Estimated by a model fitted to DFT

| Formula | Method | Remark | Work of separation [J/m²] |
|---|---|---|---|
| Fd-3m Ti2C(100) on I-43m Li3NbO4(100) | ML-estimated r2SCAN+rVV10 | this method failed a lab check: work of separation | 2.54 |
| Pm-3m KZnF3(100) on Fd-3m ZnCr2O4(100) | ML-estimated r2SCAN+rVV10 | - | 1.89 |
| orthorhombic Ag2GeS3(100)/cubic PbS(100) | ML-estimated r2SCAN+rVV10 | - | 0.38 |
| P21/m TaSe3(10-2) on P6/mmm ThNi2(0001) | ML-estimated r2SCAN+rVV10 | - | 2.08 |